Neural-network predictions for known or invented materials

When P21/c Pb2O3 (100)/Fm-3m NaCl (110), lattice match 3 is calculated with ML-r²SCAN+rVV10 with HSE06 band edges, the valence-band edge of Pb2O3 above that of NaCl is 1.4 eV.
When tetragonal Pd3Cu4Ga3Tm2 in I-4 is calculated with ML-DFT-r2SCAN (remark: 4f levels left out), the estimated band gap is 0.0 eV.